These calculated values have been blurred a little, so none is exact

compound; symmetry; case; functional; remark; energy released by the reaction Ge_Al(+1) + v_Al(0) → Ge_Al–v_Al(+1) [eV]
wurtzite AlN; P63mc; Al monovacancy in the first coordination shell of Ge on the Al sublattice; approximate HSE06; v_Al can rearrange into a lower defect; 0.62